Machine-learning estimates, not calculations

crystal & symmetry & case & functional & result \\
\hline
monoclinic HfO2 & P21/c & interstitial Na atom as a nearest neighbour of the Ta_Hf substitutional defect & estimated HSE06 & neutral complex dissociation energy 0.89 eV \\
4H-SiC & - & one Cu atom in an interstitial position in the first coordination shell of a single N atom replacing C & ML-predicted HSE06 & defect-pair binding energy for N_C(+1) + Cu_i(+1) → N_C–Cu_i(+2) -0.45 eV \\